Calculated results with some random noise added

zinc-blende SiGe (F-43m), complex of C at a site normally held by Si and F at an interstitial site at nearest-neighbour separation, an ordered alloy by approximate HSE06 (remark: C_Si–F_i(+1) can rearrange into a lower defect; C_Si–F_i(-1) can rearrange into a lower defect) => (+1/-1) level measured from the valence band maximum 0.49 eV
2H-AlN, Ga on Al's site next to a vacancy of N by approximate HSE06 => -1/-2 level, VBM-referenced 5.09 eV